Machine-learning estimates for known or invented materials (not first-principles results).

Calculations on La4CoIn (space group F-43m) with ML-DFT (LDA) yield a mean atomic volume of 26.6 Å^3/atom.
With ML-r2SCAN+rVV10, we obtain for a Ca3BiN(100)/Cu2ZnSnS4(001) stack, fit 3 a minimum atom–atom distance between film and substrate of 1.88 angstrom.